tetragonal NdGa₂O₄I [P4/mmm, tetragonal], tellurium substitutional on iodine (Te_I) by ML-hybrid DFT (HSE06) (remark: further charges may be stable; 4f levels left out) => transition level above valence band (+1/0) 0.62 eV
orthorhombic Ca₄AgAuO₆ [Cmcm, orthorhombic], gold antisite on the calcium site (Au_Ca) by ML-r2SCAN with HSE06 band edges (remark: further charges may be stable) => transition level above valence band (+1/0) 0.61 eV